Estimates, from a fitted model

# ML-estimated modulus of elasticity [GPa]; ML-estimated heat conductivity [W m⁻¹ K⁻¹]
InYbSi, 91 11
CsLuP₄Ir₂S₁₆, 33.2 1.9
Ti₀.₉₁Cu₂Sn₂.₀₉, 124 12
CaSr3Ti4O12, 257 3.8
Mg₄TeP₆N₁₂, 184 11
Zr0.95Nb0.05C0.96, 400 29
Pb₀.₉₄Sn₀.₀₆, 28.9 18
Ni₂TiCaSb₂, 123 3.0
InZr₄P₄H₃, 149 9
Al₆P, 104 34
MgZr6Al14Ge2C15, 277 12
In₅FeY (P4/mmm), 93 29
Mg₂.₉₉Y₀.₀₁Bi₁.₄₇Sb₀.₅₃, 36.5 1.1
Al₄Se₃, 69 2.0
Al₂Mo, 233 9
BrGe5HfNbScTa, 186 7.9
Ti0.44W0.56C, 520 32
AlC2Mn3, 234 15
Nb₃Sc₂Ge₂O₃, 212 11
NdAl₁.₆₇Si₀.₃₃, 129 12
Cu₂MnSi, 128 27
Al0.4Pt0.4Bi6.32W0.88, 47.9 0.65
GaV₆, 172 11
Ti₇P₃O₃F₇, 138 2.4